Estimated by a model fitted to DFT

Formula  Theory  Remark  Ideal work of separation (W$_{sep}$) [J/m^2]
TiAl$_3$(001) covered by MoP$_2$(111)  estimated r²SCAN+rVV10  -  3.3
P6/mmm ZrB2(10-11) on Pnnm OsSb2(010)  estimated r²SCAN+rVV10  this method failed a lab check: work of separation  2.3